GaSb (gallium(III) antimonide) (space group F-43m), Ga/Sb site exchange, charge: 0
functional: ML-r²SCAN+rVV10
energy to exchange two nearby atoms: 1.4 eV

RbInTe2 (space group I-42d), Rb/In site exchange, charge: 0
functional: ML-r²SCAN+rVV10
energy to exchange two nearby atoms: 2.4 eV

KBrO2 (space group Cm), Br and O on each other's sites, charge: 0
functional: ML-DFT (r2SCAN)
energy to exchange two nearby atoms: 2.5 eV

Co7Se2 (space group P21/c), Co and Se on each other's sites, charge: 0
functional: ML-DFT (r2SCAN)
energy to exchange two nearby atoms: 1.8 eV

SrFeRu3 (space group Cmcm), Ru/Fe site exchange, charge: 0
functional: ML-DFT (r2SCAN)
energy to exchange two nearby atoms: 0.1 eV

MgV2O6 (magnesium metavanadate) (space group C2/m), V/Mg site exchange, charge: 0
functional: ML-DFT (r2SCAN)
energy to exchange two nearby atoms: 2.7 eV

AgFeO2 (space group R-3m), Ag and Fe on each other's sites, charge: 0
functional: ML-DFT (r2SCAN)
energy to exchange two nearby atoms: 3.5 eV

Pb12O17 (space group P1), Pb/O site exchange, charge: 0
functional: ML-DFT (r2SCAN)
energy to exchange two nearby atoms: 4.0 eV

NiPb2S4 (space group C2/m), Ni/Pb site exchange, charge: 0
functional: ML-DFT (r2SCAN)
energy to exchange two nearby atoms: 1.4 eV

CaAcTcN4 (space group P21/m), Tc/Ca site exchange, charge: 0
functional: ML-DFT (r2SCAN)
energy to exchange two nearby atoms: 5.2 eV

Ca2MnPd3Ge4 (space group P-4m2), Pd/Mn site exchange, charge: 0
functional: ML-DFT (r2SCAN)
energy to exchange two nearby atoms: 0.0 eV

Yb3CoNi2Ge3 (space group C2221), Yb and Ni on each other's sites, charge: 0
functional: ML-DFT (r2SCAN)
energy to exchange two nearby atoms: 2.4 eV

RaZnAlSbTe2 (space group P2221), Sb/Te site exchange, charge: 0
functional: ML-r²SCAN+rVV10
energy to exchange two nearby atoms: 0.5 eV

Cr2GeC (chromium germanium carbide) (space group P63/mmc), Cr/Ge site exchange, charge: 0
functional: ML-DFT (r2SCAN)
energy to exchange two nearby atoms: 2.8 eV

Cu5FeS4 (space group Pm), Cu/S site exchange, charge: 0
functional: ML-r²SCAN+rVV10
energy to exchange two nearby atoms: 2.5 eV

Ba4BiInO8 (space group Cmmm), Bi/In site exchange, charge: 0
functional: ML-DFT (r2SCAN)
energy to exchange two nearby atoms: 0.5 eV

LaNiBi (space group F-43m), La/Bi site exchange, charge: 0
functional: ML-DFT (r2SCAN)
energy to exchange two nearby atoms: 4.8 eV

Tl2SiS (space group R3m), S/Si site exchange, charge: 0
functional: ML-r²SCAN+rVV10
energy to exchange two nearby atoms: 2.3 eV

Ca2Si (dicalcium silicide) (space group Pnma), Ca/Si site exchange, charge: 0
functional: ML-DFT (r2SCAN)
energy to exchange two nearby atoms: 4.5 eV

Tl2GeF6 (thallium hexafluorogermanate) (space group Fm-3m), Tl/Ge site exchange, charge: 0
functional: ML-DFT (r2SCAN)
energy to exchange two nearby atoms: 3.8 eV

MnCoSn (space group Pnma), Co/Mn site exchange, charge: 0
functional: ML-DFT (r2SCAN)
energy to exchange two nearby atoms: 0.9 eV

NiGa2O(SeO3)3 (space group Pmna), Ni and Ga on each other's sites, charge: 0
functional: ML-DFT (r2SCAN)
energy to exchange two nearby atoms: 0.4 eV

Sc3YO6 (space group R-3c), Sc/Y site exchange, charge: 0
functional: ML-DFT (r2SCAN)
energy to exchange two nearby atoms: 0.1 eV

Cr3Rh20B6 (space group Fm-3m), Rh and Cr on each other's sites, charge: 0
functional: ML-DFT (r2SCAN)
energy to exchange two nearby atoms: 0.6 eV